Estimates only: a machine-learned model predicted what each named method would give, and no value below is a calculation or measurement. Some random noise has been added.

For a substitutional Al atom at the Ni₃Ge (Cu3Au type)/Si(111) interface (remark: an idealized interface), the interfacial segregation energy expected from ML-r2SCAN is -1.3 eV.
For the Zn-on-Ge substitution at the interface between CoSi₂ and Ge(001) (remark: an idealized interface), the ML-r2SCAN best-site segregation energy is -0.92 eV.
Within ML-r2SCAN, the dopant segregation energy for Zn at a site normally held by Si in the interfacial region of BaGe₆/Si(110) (remark: an idealized interface) comes to -1.2 eV.
Our ML-r2SCAN estimate of the minimum segregation energy (interface minus semiconductor interior, at the most favourable site) for one Zn atom in place of a host Si atom sitting between the Nb₆C₅ film and the Si(111) surface (remark: an idealized interface) is about -2.16 eV.
ML-r2SCAN | Sb at a site normally held by Ge at the plane of contact between Zr₅Ge₃ and Ge(110) (remark: an idealized interface) | dopant segregation energy | -1.12 eV
The ML-r2SCAN prediction for the interfacial dopant segregation energy of the Pd interstitial at the interface between Tb₂O₃ and Si(001) (remark: an idealized interface; a learned potential made the glass) is -1.3 eV.
The best-site segregation energy (interface minus semiconductor interior) that ML-r2SCAN assigns to Al at a site normally held by Si at the boundary between SiGe(001) and a film of Ca₀.₈Ge₀.₂O₁.₂ (remark: an idealized interface; a learned potential made the glass) is about -1.1 eV.
ML-r2SCAN predicts the best-site segregation energy for the NbCrN/Si(001) heterointerface hosting a single Ti interstitial (remark: an idealized interface) to be -2.7 eV.
ML-r2SCAN predicts the interface segregation energy (lowest-energy interface site minus semiconductor bulk site) for YB₂ (relaxed from COD 1510853) on Ge(001) with the Ti interstitial at the interface (remark: an idealized interface) to be -2.5 eV.
The ML-r2SCAN data give the interface segregation energy (lowest-energy interface site minus semiconductor bulk site) for La on Si(001) with an interstitial Sc atom at the interface (remark: an idealized interface) as -0.9 eV.
The ML-r2SCAN functional places the best-site segregation energy for a single Zr interstitial at an interface site in the Lu₀.₈Ti₀.₂O₁.₆/Si(001) stack (remark: an idealized interface; a learned potential made the glass) at about -1.43 eV.
